Surrogate-model predictions for materials that may not exist.

Within ML-r²SCAN+rVV10 with HSE06 band edges, interstitial Sb in CsNb4Br11 [Pmma] (remark: further charges may be stable) is found to have a (0/+) level relative to the valence band maximum of 0.44 eV. Within an ML model of the study of adsorption in HSE06+D4 (starting from r²SCAN's structures), In4Rb9As7 (11-1) [P-1] is found to have a HSE06-D4 Ead of H of 0.19 eV. Within ML-r²SCAN, a neutral Se vacancy in AlTi5Se3 [Imma] (Se-rich) is found to have a defect formation energy of 3.95 eV. P42/nmc ZrO2(100) on P42/nmc HfS2(001) was studied in ML-r²SCAN+rVV10 (remark: this method failed a lab check), where its W_sep equals 0.54 J/m². Within ML-HSE06+SOC, Al0.1875Ga0.8125N/ZnO on Mg0.3125Zn0.6875O(0001) (remark: this method failed a lab check) is found to have a valence band offset (Al0.1875Ga0.8125N relative to ZnO) of -0.13 eV. Within ML-r²SCAN, Pt3Hf on amorphous Al2O3 with 4.5 O/nm² between them (remark: a learned potential made the glass; this method failed a lab check) is found to have a gate electrode EWF of 5.42 eV. ZnAg2GeTe4 [I-42m] was studied in ML-r²SCAN, where its elastic shear modulus equals 16.2 GPa. Within ML-r²SCAN, PdSb [Cmcm] is found to have a predicted energy band gap of 0.00 eV. Ru3Sr on amorphous HfSiO4 was studied in ML-r²SCAN (remark: a learned potential made the glass), where its work of separation W_sep without relaxation equals 1.79 J/m². amorphous Al0.64Si0.27La0.09O1.515N0.08 was studied in an ML model of a learned potential, where its volumetric mass density equals 3.16 g cm⁻³. HfGe2 on In2AsP(110) was studied in ML-r²SCAN, where its specific interface energy γi equals 0.40 J/m². Pb3Re2Sr3N6O [P-3m1] was studied in ML-r²SCAN, where its elastic shear modulus equals 25.3 GPa. C5H4CuN2O4 [P21/c] was studied in ML-r²SCAN+rVV10, where its effective mass of holes equals 11.7 m₀. Within ML-HSE06, amorphous Si96Mg4 oxide (remark: a learned potential made the glass) is found to have a predicted bandgap with tail states of 6.13 eV. InLaS3 [Pnma] was studied in ML-HSE06, where its optical dielectric constant equals 7.49. amorphous Bi40Sb7Se31S22 was studied in ML-r²SCAN (remark: a learned potential made the glass), where its static relative permittivity εr equals 29.2.